A fitted model's guesses

formula	functional	remark	result
GaSb–Al0.875Ga0.125As0.4375Sb0.5625 heterointerface (substrate: InP(001))	ML-HSE06 + spin-orbit coupling	this method failed a lab check	VBO (GaSb − Al0.875Ga0.125As0.4375Sb0.5625) 0.82 eV
AlSb–MgS0.4375Se0.0625Te0.5 heterointerface (substrate: AlSb(110))	ML-HSE06 + spin-orbit coupling	this method failed a lab check	VBO (AlSb − MgS0.4375Se0.0625Te0.5) 1.49 eV
Ga0.875In0.125Sb–GaSb heterointerface (substrate: InAs(001))	ML-HSE06 + spin-orbit coupling	this method failed a lab check	VBO (In0.125Ga0.875Sb − GaSb) 0.05 eV
In0.375Al0.625As0.375Sb0.625–Al0.75In0.25As heterointerface (substrate: GaSb(001))	ML-HSE06 + spin-orbit coupling	this method failed a lab check	VBO (In0.375Al0.625As0.375Sb0.625 − In0.25Al0.75As) 0.32 eV
GaAs–In0.0625Al0.9375As0.6875P0.3125 heterointerface (substrate: GaAs(001))	ML-HSE06 + spin-orbit coupling	this method failed a lab check	VBO (GaAs − In0.0625Al0.9375As0.6875P0.3125) 0.65 eV
In0.5Al0.1875Ga0.3125As/In0.4375Al0.4375Ga0.125As0.1875P0.8125 on InP(001)	ML-HSE06 + spin-orbit coupling	this method failed a lab check	VBO (In0.5Al0.1875Ga0.3125As − In0.4375Al0.4375Ga0.125As0.1875P0.8125) 0.31 eV
Sn0.0625Si0.9375–Ge heterointerface (substrate: GaAs(001))	ML-HSE06 + spin-orbit coupling	this method failed a lab check	VBO (Si0.9375Sn0.0625 − Ge) -0.52 eV
Ga0.0625In0.9375As–Mg0.1875Cd0.8125Se heterointerface (substrate: GaSb(110))	ML-HSE06 + spin-orbit coupling	this method failed a lab check	VBO (In0.9375Ga0.0625As − Cd0.8125Mg0.1875Se) 1.00 eV
Al0.125Ga0.875As/AlP0.8125Sb0.1875 on GaAs(001)	ML-HSE06 + spin-orbit coupling	this method failed a lab check	VBO (Al0.125Ga0.875As − AlP0.8125Sb0.1875) 0.39 eV
In0.25Ga0.75As0.125Sb0.875–GaSb0.9375As0.0625 heterointerface (substrate: InP(001))	ML-HSE06 + spin-orbit coupling	this method failed a lab check	VBO (In0.25Ga0.75As0.125Sb0.875 − GaAs0.0625Sb0.9375) 0.05 eV
Ga0.0625Al0.9375As–InAs heterointerface (substrate: AlAs0.9375P0.0625(001))	ML-HSE06 + spin-orbit coupling	this method failed a lab check	VBO (Al0.9375Ga0.0625As − InAs) -0.85 eV
Ga0.1875Al0.8125P–Al0.6875Ga0.3125As0.5Sb0.5 heterointerface (substrate: AlP(110))	ML-HSE06 + spin-orbit coupling	this method failed a lab check	VBO (Al0.8125Ga0.1875P − Al0.6875Ga0.3125As0.5Sb0.5) -1.53 eV